Estimated by a model fitted to DFT

ML-estimated HSE06 run on elemental silicon, B_{Si}–Ag_{Si} pair finished: complex binding energy ((Ag_{Si}-B_{Si})^{0} from Ag_{Si}^{+} + B_{Si}^{-}, positive if bound) = 0.64 eV
ML-r²SCAN run on carborundum (space group P6_3mc, #186), diffusion of carbon-site lithium via carbon vacancies, 4H, 1+ charge state finished: migration barrier = 4.19 eV
ML-estimated HSE06 run on α-quartz GeO2 (space group P3121), In on Ge's site next to P on Ge's site finished: complex binding energy (neutral defects, positive if bound) = 5.42 eV
estimated HSE06 run on theta-aluminium oxide, Zr_{Al}–Mg_{Al} pair (remark: shallow levels aren't counted) finished: acceptor level (0/−) above E_v = 5.87 eV
surrogate HSE06 run on wurtzite zinc oxide (space group P6₃mc, hexagonal), K-on-Zn substitution complexed with an Ag-on-Zn substitution finished: complex binding energy ((Ag_{Zn}-K_{Zn})^{-} from Ag_{Zn}^{0} + K_{Zn}^{-}, positive if bound) = 0.26 eV
ML-predicted HSE06 run on monoclinic hafnium dioxide (space group P2_1/c, #14), Si_{Hf}–Cu_{Hf} pair finished: complex binding energy (neutral defects, positive if bound) = 1.08 eV
ML-estimated HSE06 run on 2H-tungsten disulphide (space group P6_3/mmc, #194), H_{i}–Cu_{W} pair finished: complex binding energy ((Cu_{W}-H_{i})^{2-} from Cu_{W}^{2-} + H_{i}^{0}, positive if bound) = 1.78 eV
ML-estimated HSE06 run on monoclinic gallia, C_{i}–Nb_{Ga} pair finished: complex binding energy ((Nb_{Ga}-C_{i})^{4+} from Nb_{Ga}^{2+} + C_{i}^{2+}, positive if bound) = -1.35 eV
surrogate HSE06 run on aluminium nitride, V_{Al}–V_{Al} pair finished: complex binding energy (neutral defects, positive if bound) = 0.84 eV
ML-predicted HSE06 run on 2H-molybdenum(IV) sulfide, Sn_{Mo}–F_{S} pair finished: complex binding energy ((F_{S}-Sn_{Mo})^{2-} from F_{S}^{0} + Sn_{Mo}^{2-}, positive if bound) = 0.75 eV
surrogate HSE06 run on tetragonal strontium titanium oxide (space group I4/mcm, #140), Ta_{Ti}–N_{O} pair finished: complex binding energy ((N_{O}-Ta_{Ti})^{6+} from N_{O}^{5+} + Ta_{Ti}^{+}, positive if bound) = -0.18 eV
estimated r²SCAN run on titania (space group I4_1/amd, #141), interstitial tantalum (Ta_{i}) diffusion, anatase, 5+ charge state finished: migration barrier = 2.29 eV
ML-HSE06 run on rhombohedral perovskite lanthanum aluminum oxide, Cu_{i}–Sn_{Al} pair (remark: shallow levels aren't counted) finished: transition level (2+/0) above E_v = 4.64 eV
ML-estimated HSE06 run on alpha-quartz silicon dioxide, K_{Si}–Ga_{Si} pair finished: complex binding energy ((Ga_{Si}-K_{Si})^{3-} from Ga_{Si}^{-} + K_{Si}^{2-}, positive if bound) = -0.72 eV
ML-estimated HSE06 run on h-boron nitride (space group P6_3/mmc, #194), Fe_{i}–Cr_{i} pair (remark: shallow levels aren't counted) finished: double donor level (2+/+) above E_v = 2.17 eV
ML-r²SCAN run on Si2N2O (space group Cmc21), I migration by the vacancy mechanism, orthorhombic, on N's site, paired with a vacancy of N, charge +3 finished: migration barrier = 4.17 eV